* triclinic KNpH2Br8 (space group P-1): ML-r2SCAN+rVV10 electron effective mass 14.3 m_e
* CaCu6W2 (space group Pbcm): ML-r²SCAN estimated band gap 0.00 eV
* rhombohedral Na3Nb2CO7F3 (space group R-3c): ML-HSE06 electronic permittivity 2.81
* trigonal Nb2In3Sn3Au2S12 (space group P3m1): ML-r²SCAN resistivity at 300 K 122 μΩ cm
* monoclinic Cs2HfMo3O12 (space group C2/c), O-site vacancy: ML-DD-RSH-CAM (remark: further charges may be stable) transition level above valence band (+1/0) 5.79 eV
* amorphous hafnium tungsten oxide (W/(Hf+W) = 0.07): ML-r2SCAN+rVV10 (remark: a learned potential made the glass) density 9.17 g/cm³
* monoclinic BeAl4S7 (space group C2/m): ML-r²SCAN electronic permittivity 5.82
* orthorhombic PtTa2O6 (space group Pmna): ML-r²SCAN (remark: without LO-TO splitting) highest zone-center phonon 904 cm-1
* (100)-oriented tetragonal ZrNiAs2 surface (space group P4/nmm): ML-r²SCAN surface energy 1.33 J/m2
* SiGe (Ge content 21.875%)/Si heterostructure, strained to Ge (001): ML-HSE06 with spin–orbit coupling (remark: this method failed a lab check) hole barrier from the first layer into the second 0.10 eV
* monolayer ZrS3 on TiTe2: ML-r2SCAN+rVV10 with HSE06 band edges (remark: this method failed a lab check) electron barrier 0.34 eV
* rhombohedral TlV(SO4)2 (space group R-3): ML-r2SCAN+U estimated band gap 1.62 eV
* amorphous Sb60Si8As21S11: ML-r2SCAN+rVV10 (remark: a learned potential made the glass) Young's modulus 31.9 GPa
* tetragonal CaY2Al2 (space group P4/mbm): ML-r²SCAN shear modulus 31.9 GPa
* (0001)-oriented rhombohedral Sc2GeS4 surface (space group R-3m): ML-r2SCAN+rVV10 ionization potential 6.56 eV
* tetragonal LiIn2AsTe2 (space group I-4m2): ML-HSE06 with spin–orbit coupling hole mass 0.51 m_e